These notes report only estimates from a machine-learned model of what the named methods would give, not calculations or measurements. Some random noise has been added.

The ML-hybrid DFT (HSE06) result for the binding energy of the complex (energy cost of separating the pair) for neutral defects of the Mo_i-Mg_Ge associate in diamond-cubic Ge (Fd-3m, No. 227) is 2.2 eV.
Question: For the Cu-Y pair (Cu_Ge–Y_Ge) in zinc-blende Si₀.₅Ge₀.₅ (long-range-ordered alloy), what is the binding energy (neutral defects, isolated defects minus complex) in ML-hybrid DFT (HSE06)? Answer: about 1.2 eV.
ML-hybrid DFT (HSE06) puts the binding energy of the added interstitial for a vacancy whose nearest neighbours include three Mg in Ge with a single Cr interstitial attached (remark: all defects neutral) at 3.1 eV.
What does ML-hybrid DFT (HSE06) give for the Eb for neutral pair from neutral constituents (positive = bound) of H on Ge's site next to interstitial Fe in diamond-cubic Ge (Fd-3m)? 3.3 eV.
[ML-hybrid DFT (HSE06)] The sequential binding energy (energy with which the preformed neutral cluster holds one further neutral interstitial) for an extra W atom between lattice sites added to the vacancy-centred Mg3V cluster in Ge (germanium) is 2.3 eV.
Evaluating the pair binding energy for neutral defects (energy cost of separating the pair) for substitutional Li on the Si site complexed with substitutional Ru on the Ge site (Li_Si–Ru_Ge) in zinc-blende Si0.5Ge0.5 (chemically ordered alloy) with ML-hybrid DFT (HSE06) gives 1.84 eV.
System: the In3V complex in diamond-cubic Ge (Fd-3m) with the W interstitial attached; functional: ML-hybrid DFT (HSE06); trap binding energy (last interstitial only, all species neutral, positive if trapped): 1.97 eV.
We consider a complex of one vacancy and one Se and three Sn on adjoining lattice sites in Si, for which the ML-hybrid DFT (HSE06) total binding energy (energy released on assembling the neutral cluster from isolated neutral defects) is about 4.9 eV.
In the ML-hybrid DFT (HSE06) description of the complex formed by interstitial vanadium and yttrium incorporated on the silicon sublattice in zinc-blende Si₀.₅Ge₀.₅ (ordered mixed crystal), the binding energy (positive if they attract) (between neutral defects) is 1.86 eV.
The ML-hybrid DFT (HSE06) number for the E_bind for neutral defects (> 0 is attractive) of Cd on Ge's site next to In on Ge's site in zinc-blende SiGe (F-43m, an ordered alloy) is 0.5 eV.
